Surrogate-model predictions

tetragonal InBi(001)/rhombohedral Ti₅Al₂C₃(0001) junction by ML-predicted r2SCAN+rVV10 => work of interfacial separation 2.55 J/m²
face-centered cubic Pt(110)/quartz-type AlAsO₄(101̄2) junction by ML-predicted r2SCAN+rVV10 (remark: this method failed a lab check: work of separation) => work of interfacial separation 1.99 J/m²
hexagonal Ti(0001)/orthorhombic Ru₅Si₃(100) junction by ML-predicted r2SCAN+rVV10 => work of interfacial separation 5.61 J/m²
cubic ZrB₁₂(100)/cubic YB₁₂(100) junction by ML-predicted r2SCAN+rVV10 => work of interfacial separation 5.4 J/m²
SnO2-terminated BaSnO₃(001) with a Mo(110) overlayer by ML-predicted r2SCAN+rVV10 (remark: this method failed a lab check: a work of adhesion's change between two substrates) => work of separation (WoS) 2.49 J/m²
B2 PrCd(111)/cubic LaSb(100) junction by ML-predicted r2SCAN+rVV10 => work of interfacial separation 1.28 J/m²
tetragonal CuGaSe₂(101)/tetragonal Ca₄As₂O(103) junction by ML-predicted r2SCAN+rVV10 => work of interfacial separation 1.18 J/m²
tetragonal Ba₂Nb₅O₉(001)/cubic Ti₂C(100) junction by ML-predicted r2SCAN+rVV10 => work of interfacial separation 3.6 J/m²
hexagonal Mg(0001)/tetragonal CoPt(100) junction by ML-predicted r2SCAN+rVV10 => work of interfacial separation 3.63 J/m²
P4/mbm Ta3B2(110) on Pnma BiF3(010) by ML-predicted r2SCAN+rVV10 (remark: this method failed a lab check: work of separation) => work of interfacial separation 1.96 J/m²
TaN-terminated Ta₂N(112̄1) with a CuPd(110) overlayer by ML-predicted r2SCAN+rVV10 (remark: this method has passed no lab check, and failed one on pairs that react) => work of separation (WoS) 3.94 J/m²
Pm-3m LaZn(111) on P6322 BaAl2O4(0001) by ML-predicted r2SCAN+rVV10 (remark: this method failed a lab check: work of separation) => work of interfacial separation 2.37 J/m²
diamond-structured C(111) with a W(110) overlayer by ML-predicted r2SCAN+rVV10 (remark: this method failed its lab check) => work of separation (WoS) 2.97 J/m²
hexagonal Ti(101̄0)/orthorhombic PbCl₂(001) junction by ML-predicted r2SCAN+rVV10 (remark: this method failed a lab check: work of separation) => work of interfacial separation 1.84 J/m²
CrB-type TaB(010)/cubic K₂PtCl₆(100) junction by ML-predicted r2SCAN+rVV10 (remark: this method failed a lab check: work of separation) => work of interfacial separation 1.07 J/m²
rhombohedral Ti₅Al₂C₃(0001)/hexagonal Zr₅Ge₃(101̄0) junction by ML-predicted r2SCAN+rVV10 => work of interfacial separation 3.84 J/m²
B1 ErAs(100)/NaCl-type TbAs(100) junction by ML-predicted r2SCAN+rVV10 => work of interfacial separation 1.77 J/m²
tetragonal MoSi₂(101)/zircon-type HfSiO₄(100) junction by ML-predicted r2SCAN+rVV10 (remark: this method failed a lab check: work of separation) => work of interfacial separation 1.06 J/m²
PbO(001) with a Re(0001) overlayer by ML-predicted r2SCAN+rVV10 (remark: this method failed a lab check: a work of adhesion's change between two substrates) => work of separation (WoS) 0.86 J/m²
cubic MgTe₂(110)/cubic TiNiSn(110) junction by ML-predicted r2SCAN+rVV10 => work of interfacial separation 2.09 J/m²
trigonal SiO₂(101̄0)/orthorhombic FeP₂(010) junction by ML-predicted r2SCAN+rVV10 => work of interfacial separation 2.28 J/m²
hexagonal TaB₂(101̄1)/rhombohedral GeSb₂Te₄(0001) junction by ML-predicted r2SCAN+rVV10 (remark: this method failed a lab check: work of separation) => work of interfacial separation 0.75 J/m²
bct In(110)/hexagonal ZnO(101̄0) junction by ML-predicted r2SCAN+rVV10 (remark: this method failed a lab check: work of separation) => work of interfacial separation 1.08 J/m²
P63/mmc Ti2AlN(0001) on Fm-3m CoO(100) by ML-predicted r2SCAN+rVV10 (remark: this method failed a lab check: work of separation) => work of interfacial separation 1.86 J/m²
3C-Ag(110)/tetragonal TaP(101) junction by ML-predicted r2SCAN+rVV10 => work of interfacial separation 1.98 J/m²
CsCl-type HoRh(110)/orthorhombic Sc₂Te₃(001) junction by ML-predicted r2SCAN+rVV10 (remark: this method failed a lab check: work of separation) => work of interfacial separation 1.52 J/m²
F-43m LiZnN(100) on P4/nmm BaHI(001) by ML-predicted r2SCAN+rVV10 => work of interfacial separation 0.26 J/m²
orthorhombic Ru₂Si(100)/rhombohedral NaNO₃(112̄0) junction by ML-predicted r2SCAN+rVV10 (remark: this method failed a lab check: work of separation) => work of interfacial separation 1.12 J/m²
SnO₂(100) with a Pb(111) overlayer by ML-predicted r2SCAN+rVV10 (remark: this method failed a lab check: a work of adhesion's change between two substrates) => work of separation (WoS) 0.68 J/m²
orthorhombic Pd₂B(010)/hexagonal Ru₇B₃(112̄0) junction by ML-predicted r2SCAN+rVV10 => work of interfacial separation 3.88 J/m²
P63/mmc VP(10-10) on Cmcm YSi(010) by ML-predicted r2SCAN+rVV10 => work of interfacial separation 2 J/m²
hexagonal SrAgP(101̄2)/rhombohedral RbSmSe₂(0001) junction by ML-predicted r2SCAN+rVV10 => work of interfacial separation 0.35 J/m²